Rough figures, taken from calculations and perturbed at random.

For reference, the approximate r²SCAN activation energy of diffusion for V_Au-mediated Al_Au diffusion in fcc Au is about 1.1 eV.
As for WSi2(101) [I4/mmm]/YF3(010) [Pnma] (remark: this method failed a lab check: a barrier's change between two metals on one substrate), the hole barrier with approximate r²SCAN+rVV10 with HSE06 band edges comes out at about 6.11 eV.
The predicted hole barrier from the first layer into the second for GaAs0.3125Sb0.6875/AlAs0.625Sb0.375 on a (001) AlP0.375Sb0.625 substrate, using approximate HSE06+SOC, is 0.5 eV.
Within approximate HSE06, the metastable transition level below conduction band (-1/-2) for a nearest-neighbor V_Y–H_i pair in cubic Y2O3 (Ia-3) comes to about 4.19 eV.
Note that the approximate HSE06 metastable transition level below conduction band (+2/+1) for a nearest-neighbor Mg_Si–Si_N pair in beta-Si3N4 is 4.55 eV.
The approximate r²SCAN prediction for the lowest energy found relative to the nearest pair (charge +3, 4.16 Å apart) of a nearest-neighbor Hf_Al–V_O pair in alpha-Al2O3 (R-3c) is -0.65 eV.
Within the approximate r²SCAN approximation, the transition level above valence band (+1/0) for Si on Hf's site next to interstitial O in monoclinic HfO2 (P21/c) takes the value 0.88 eV.
In approximate r²SCAN, the migration barrier (in all three dimensions) associated with Cu migration by the interstitial mechanism in ZrO2 (P21/c, monoclinic, charge +2, unpaired electrons: 1) is 3.1 eV.
